# Estimates from a network trained on simulations for real and hypothetical materials

crystal, symmetry, system, method, remark, result
TlMgVCl6, No. 15, -, ML-r2SCAN+U+rVV10, -, electron density-of-states effective mass 5.7 m_0
Mo2RhFe5, Amm2, -, ML-r²SCAN, -, imaginary part of the dielectric constant at a wavelength of 633 nm 35.1
ordered LaSi1.75Ge0.25Ni, No. 63, -, ML-r²SCAN, -, minimum unscreened plasma energy over polarizations 2.20 eV
W7ReV4, No. 5, -, ML-r²SCAN, -, magnetic moment per atom 0.000 μB per atom
SrRu2WAs, No. 129, -, ML-r²SCAN, -, −ε1/ε2 at 633 nm 0.01
ZrRu5Si, No. 63, -, ML-r²SCAN, -, D(EF) 0.83 per eV per atom
Sc4PSbTe2, No. 10, -, ML-r2SCAN+rVV10, -, absorptive part of the interband relative permittivity at 1 eV 6.9
ordered LaCoSn0.5Si0.5, No. 99, -, ML-r²SCAN, -, reflectivity at the dip wavelength 41.6 %
TiSbTe4, No. 12, -, ML-r2SCAN+rVV10, -, Poisson ratio (ν) 0.293
Mn11Si, No. 65, -, ML-r²SCAN, -, "volume dependence of the magnetic moment, ∂ln m/∂ln V 0.86"
KSr3US6, No. 167, -, ML-r2SCAN+rVV10, -, max. atomic-sphere spin moment ms 1.14 μB
Hf5Mg2Ga8Pd5, P-42m, -, ML-r²SCAN, -, elastic tensor component C33 184 GPa
Ta12Ti5CoW13, C2/m, -, ML-r²SCAN, -, CIE 1976 lightness 78.0
Sr2CuAs, No. 166, -, ML-r2SCAN+rVV10, -, density ρ 4.08 g/cm^3
RaSiTeO6, No. 149, "vacancy on the Te sublattice, under the most favorable growth conditions for the defect", ML-r2SCAN with HSE06 band edges, further charges may be stable, "defect formation energy ΔHD,q (q = 0, EF = EV) 8.37 eV"
Na2Au2SbAs, P3m1, -, ML-r²SCAN, -, Young's modulus E 47.9 GPa